Surrogate-model predictions

{"compound": "CuZn(110) on LiYF₄(101)", "method": "ML-r²SCAN+rVV10", "remark": "this method failed a lab check: a work of adhesion's change between two substrates", "work of separation [J/m²]": 0.38}
{"compound": "TiN(001) on Si-terminated La₂SiO₅(010)", "method": "ML-r²SCAN+rVV10", "remark": "this method failed a lab check: a work of adhesion's change between two substrates", "work of separation [J/m²]": 1.09}
{"compound": "Pbca PdSe2(001) on I-42d MgSiAs2(001)", "method": "ML-r²SCAN+rVV10", "work of separation [J/m²]": 0.58}
{"compound": "trigonal SrMg₂N₂(101̄1) deposited on trigonal Te(101̄0)", "method": "ML-r²SCAN+rVV10", "work of separation [J/m²]": 0.59}
{"compound": "Y(0001) on ZnGa₂O₄(001)", "method": "ML-r²SCAN+rVV10", "remark": "this method failed a lab check: a work of adhesion's change between two substrates", "work of separation [J/m²]": 2.48}
{"compound": "hexagonal Zr(0001) deposited on tetragonal RbAgO(101)", "method": "ML-r²SCAN+rVV10", "remark": "this method failed a lab check: work of separation", "work of separation [J/m²]": 2.49}
{"compound": "Pm-3n Nb3Ge(100) on P-3m1 La2O3(01-11)", "method": "ML-r²SCAN+rVV10", "remark": "this method failed a lab check: work of separation", "work of separation [J/m²]": 1.6}
{"compound": "Pm-3m MgPd(110) on Fd-3m La2Zr2O7(110)", "method": "ML-r²SCAN+rVV10", "remark": "this method failed a lab check: work of separation", "work of separation [J/m²]": 0.77}